Machine-learning estimates, not calculations

cubic Y2O3 [Ia-3], N on O's site next to Ta on Y's site by surrogate HSE06 -> association energy (positive = bound) for (N_{O}-Ta_{Y})²⁺ formed from N_{O}⁰ + Ta_{Y}²⁺ 0.45 eV
monoclinic HfO2 [P21/c], N on O's site next to a vacancy of Hf by estimated HSE06 -> association energy (positive = bound) for (N_{O}-V_{Hf})⁵⁻ formed from N_{O}⁻ + V_{Hf}⁴⁻ -1.02 eV
θ-alumina, Mg–Re complex (Mg_{Al}–Re_{Al}) by surrogate HSE06 -> association energy (positive = bound) for (Mg_{Al}-Re_{Al})⁺ formed from Mg_{Al}⁻ + Re_{Al}²⁺ 1.07 eV
cadmium telluride, F–Li complex (F_{Te}–Li_{i}) by ML-HSE06 -> association energy (positive = bound) for Fermi energy at the conduction band edge 0.69 eV
baddeleyite (zirconia), Fe–Mg complex (Fe_{Zr}–Mg_{Zr}) by ML-predicted HSE06 -> association energy (positive = bound) for neutral pair from neutral constituents 0.66 eV
A-lanthanum oxide, Zr–N complex (Zr_{La}–N_{i}) by ML-HSE06 -> association energy (positive = bound) for neutral pair from neutral constituents 2.89 eV
monoclinic IGZO [No. 10], Ga–Na complex (Ga_{Zn}–Na_{i}), ordered alloy by ML-estimated HSE06 -> association energy (positive = bound) for (Ga_{Zn}-Na_{i})²⁺ formed from Ga_{Zn}⁺ + Na_{i}⁺ -0.49 eV
α-quartz silica, K–Na complex (K_{Si}–Na_{i}) by ML-estimated HSE06 -> association energy (positive = bound) for (K_{Si}-Na_{i})⁰ formed from K_{Si}⁻ + Na_{i}⁺ 2.22 eV
beta-Ga2O3 [C2/m], B on Ga's site next to Li on Ga's site by estimated HSE06 -> association energy (positive = bound) for (B_{Ga}-Li_{Ga})²⁺ formed from B_{Ga}⁺ + Li_{Ga}⁺ 0.62 eV
zinc oxide, Ge–Cl complex (Ge_{Zn}–Cl_{i}) by ML-predicted HSE06 -> association energy (positive = bound) for (Ge_{Zn}-Cl_{i})⁺ formed from Ge_{Zn}⁰ + Cl_{i}⁺ 0.5 eV
rutile tin dioxide, In–S complex (In_{Sn}–S_{O}) by ML-predicted HSE06 -> association energy (positive = bound) for Fermi energy at mid-gap 0.93 eV
rutile TiO2 [P42/mnm], Hf on Ti's site next to In on Ti's site by estimated HSE06 -> association energy (positive = bound) for Fermi level at the host's own trapped hole's level 0 eV
bixbyite indium oxide [No. 206], Fe–Li complex (Fe_{i}–Li_{i}) by estimated HSE06 -> association energy (positive = bound) for neutral pair from neutral constituents 0.15 eV
4H-silicon carbide [No. 186], Ti–N complex (Ti_{C}–N_{i}) by ML-HSE06 -> association energy (positive = bound) for neutral pair from neutral constituents 0.81 eV
CaF2 [Fm-3m], Al on Ca's site next to Ge on Ca's site by ML-estimated HSE06 -> association energy (positive = bound) for (Al_{Ca}-Ge_{Ca})³⁻ formed from Al_{Ca}⁻ + Ge_{Ca}²⁻ 0.96 eV
Si2N2O [Cmc21], K on Si's site next to a vacancy of O by ML-HSE06 -> association energy (positive = bound) for (K_{Si}-V_{O})⁰ formed from K_{Si}⁰ + V_{O}⁰ 4.47 eV
bixbyite scandium oxide, C–Mg complex (C_{O}–Mg_{Sc}) by estimated HSE06 -> association energy (positive = bound) for (C_{O}-Mg_{Sc})²⁻ formed from C_{O}⁻ + Mg_{Sc}⁻ -0.34 eV
antiferrodistortive strontium titanate, P–Si complex (P_{Ti}–Si_{Sr}) by ML-estimated HSE06 -> association energy (positive = bound) for (P_{Ti}-Si_{Sr})⁰ formed from P_{Ti}⁰ + Si_{Sr}⁰ 0.38 eV
zinc blende GeSi, P–Si complex (P_{Ge}–Si_{i}), ordered alloy by ML-estimated HSE06 -> association energy (positive = bound) for (P_{Ge}-Si_{i})⁺ formed from P_{Ge}⁺ + Si_{i}⁰ 0.54 eV
aluminum nitride, As–Zr complex (As_{Al}–Zr_{Al}) by ML-HSE06 -> association energy (positive = bound) for (As_{Al}-Zr_{Al})⁰ formed from As_{Al}⁰ + Zr_{Al}⁰ 1 eV
zinc-blende InP [F-43m], Si on In's site next to interstitial F by ML-predicted HSE06 -> association energy (positive = bound) for (Si_{In}-F_{i})²⁺ formed from Si_{In}⁺ + F_{i}⁺ 0 eV
silicon, C–Fe complex (C_{i}–Fe_{i}) by ML-HSE06 -> association energy (positive = bound) for (C_{i}-Fe_{i})⁺ formed from C_{i}⁰ + Fe_{i}⁺ 1.09 eV
2H-WSe2 [P63/mmc], interstitial Fe next to interstitial K by estimated HSE06 -> association energy (positive = bound) for (Fe_{i}-K_{i})²⁺ formed from Fe_{i}⁺ + K_{i}⁺ -0.33 eV
germanium, Zr–Ge complex (Zr_{Ge}–Ge_{i}) by ML-predicted HSE06 -> association energy (positive = bound) for (Zr_{Ge}-Ge_{i})⁰ formed from Zr_{Ge}⁰ + Ge_{i}⁰ 0.66 eV